Machine-learning estimates, not calculations

[ML-predicted r²SCAN+rVV10] rhombohedral sodium bifluoride (11-20) deposited on orthorhombic germanium selenide (100): work of separation = 0.3 J/m²
[ML-predicted r²SCAN+rVV10] CsCl-type TiTc(100) deposited on cubic boron phosphide (110) (remark: this method failed a lab check: work of separation): work of separation = 4.3 J/m²
[ML-predicted r²SCAN+rVV10] cubic carbon(111) deposited on trigonal boron oxide (01-11): work of separation = 1 J/m²
[ML-predicted r²SCAN+rVV10] Pm-3m Po(100) on P63/mcm Zr5Si3(10-10): work of separation = 2.4 J/m²
[ML-predicted r²SCAN+rVV10] orthorhombic Pt2Ge3(201) deposited on tetragonal Nb5Se4(100): work of separation = 1.5 J/m²
[ML-predicted r²SCAN+rVV10] cubic HfRu(100) deposited on tetragonal lanthanum oxyfluoride (001) (remark: this method failed a lab check: work of separation): work of separation = 1.6 J/m²
[ML-predicted r²SCAN+rVV10] trigonal platinum diselenide (0001) deposited on L12 TmIn3(100): work of separation = 1.3 J/m²
[ML-predicted r²SCAN+rVV10] cubic tantalum carbide (100) deposited on tetragonal NbRu(101): work of separation = 3.6 J/m²